| Crystal | Space group | System | Theory | Remark | Transition level above valence band (+1/0) [eV] |
|---|---|---|---|---|---|
| BeGeN2 | Pna2_1 | N on the Be site (N_{Be}) | ML-HSE06 | further charges may be stable | 2.10 |
| PrOCl | P4/nmm | interstitial Pr | ML-HSE06 | further charges may be stable; 4f levels left out | 4.70 |
| MgBeSi2N4 | I-4 | Tb on the Mg site (Tb_{Mg}) | ML-HSE06 | further charges may be stable; 4f levels left out | 4.58 |
| ordered MgSe0.2S0.8 | I4/mmm | Al on the Mg site (Al_{Mg}) | ML-r2SCAN with HSE06 band edges | further charges may be stable | 3.30 |
| Mg2Ga7Bi3O17 | Pbam | Ga vacancy (V_{Ga}) | ML-HSE06 | further charges may be stable | 1.00 |
| AgCd2InS4 | I-42m | In vacancy (V_{In}) | ML-r2SCAN+rVV10 with HSE06 band edges | further charges may be stable | 0.74 |
| CdZnS2 | Pna21 | In on Cd's site | ML-r2SCAN with HSE06 band edges | further charges may be stable | 2.64 |
| AgInSe2 | I-42d | Br on the Se site (Br_{Se}) | ML-r2SCAN with HSE06 band edges | further charges may be stable | 0.90 |